Q: What does ML-r2SCAN and r2SCAN+rVV10 give for PdPt2S3 (P42/mmc)?
A: The εs is 15.

Task: estimate the ML-r2SCAN meta-GGA result for SrTbTlS3 (Cmcm).
Answer: εs 22